{"compound": "triclinic Al12Fe4SnSb3", "space_group": "P1", "method": "ML-r²SCAN", "ρ0 × λ [×10⁻¹⁶ Ω m²]": 61.9}
{"compound": "monoclinic Ca2AlAsO6", "space_group": "P21/c", "method": "ML-r²SCAN", "polaron binding energy for holes [meV]": 366}
{"compound": "tetragonal Cs3K2UGeO8", "space_group": "I-42d", "method": "ML-r²SCAN", "predicted Eg^dir (with SOC) [eV]": 1.69}
{"compound": "triclinic PtTeAl", "space_group": "P-1", "method": "ML-r²SCAN", "ε2^inter(0.75 eV)": 9.7}
{"compound": "trigonal Mg6Ir2Hf", "space_group": "P-3m1", "system": "neutral missing Ir atom, Ir-rich conditions", "method": "ML-r²SCAN", "E_f (unrelaxed) [eV]": 2.65}
{"compound": "AlxGa1−xAs (x = 0.25)/InxGa1−xAs (x = 0.375) on a (001) GaAs substrate", "method": "ML-HSE06 + SOC", "predicted Eg(Al0.25Ga0.75As) [eV]": 1.63}
{"compound": "KZnAu3(CN)6", "space_group": "P312", "method": "ML-r²SCAN", "cohesive energy per atom with spin-orbit coupling (SOC) [eV atom⁻¹]": 5.04}
{"compound": "Tl2SiSnSe3O3", "space_group": "P-1", "method": "ML-r2SCAN+rVV10", "vib. free energy (200 K) [meV atom⁻¹]": 13.4}
{"compound": "triclinic Al2GeO5", "space_group": "P-1", "method": "ML-r2SCAN + SOC", "r2SCAN+SOC band gap [eV]": 5.01}
{"compound": "rhombohedral CsNaZn3Te4O12", "space_group": "R3m", "system": "temperature: 300 K", "method": "ML-r²SCAN", "median mean free path of heat-carrying phonons [nm]": 15.1}
{"compound": "monoclinic Ba2Zn5Ge4", "space_group": "C2/m", "method": "ML-r²SCAN", "resistivity–mean free path product along the best axis [×10⁻¹⁶ Ω m²]": 39.9}
{"compound": "YCo4Ge6", "space_group": "I-42m", "method": "ML-r²SCAN", "λ at the reflectance dip [nm]": 568}
{"compound": "amorphous Co0.36B0.29P0.35", "method": "ML-r²SCAN", "remark": "a learned potential made the glass", "mean bond length ⟨d⟩ [Å]": 2.266}
{"compound": "Sn5CoO3", "space_group": "P21", "method": "ML-r²SCAN", "energy change from FM to the most stable non-FM ordering [meV per magnetic atom]": -3}
{"compound": "Ca2Mg3Fe10P10O40", "space_group": "Pc", "method": "ML-r2SCAN+U", "energy distance to the next-lowest conduction band with the same spin orientation [eV]": 0.02}
{"compound": "ScTi2Al2", "space_group": "P4/mbm", "method": "ML-r²SCAN", "lightness in the CIE L*a*b* color space": 75.6}
{"compound": "tetragonal Hf3PdAl3Ge2", "space_group": "P4/mmm", "method": "ML-r²SCAN", "reflectance at the local minimum of the reflection spectrum [%]": 47.5}
{"compound": "monoclinic BaReO4Br", "space_group": "C2/m", "method": "ML-r2SCAN+rVV10", "valence-band separation Ev1 − Ev2 [eV]": 0.288}
{"compound": "Nb4Te9Ir2Se4", "space_group": "P-6m2", "method": "ML-r2SCAN+rVV10", "ΘD [K]": 192}
{"compound": "orthorhombic Ag3Sn(001) covered by cubic Nb3Ge(111)", "method": "ML-r2SCAN+rVV10", "work function of Nb3Ge minus that of Ag3Sn [eV]": -0.69}
{"compound": "cubic RaGaH5", "space_group": "Fd-3m", "method": "ML-r²SCAN", "polaron binding energy for holes [meV]": 158}
{"compound": "trigonal CaAg2Te2", "space_group": "P-3m1", "method": "ML-r2SCAN+rVV10 shifted to the HSE06 gap", "refractive-index anisotropy at 589 nm": 0.067}
{"compound": "RhPd2Bi4", "space_group": "C2/m", "method": "ML-r²SCAN", "absorptive part ε2 of the interband dielectric function averaged from 800 to 2500 nm": 51.9}
{"compound": "tetragonal BaTi4Ni4", "space_group": "P42/nmc", "method": "ML-r²SCAN", "ε2^inter(3 eV)": 16.7}